Output of a DFT surrogate (not first-principles results):

[ML-r2SCAN+rVV10] bilayer NiC4N2H8O4 (remark: this method failed a lab check): interfacial work of separation = 0.549 J/m2
[ML-r2SCAN+rVV10] stack of two Pb3P2Te6 monolayers (remark: this method failed a lab check): interfacial work of separation = 0.318 J/m2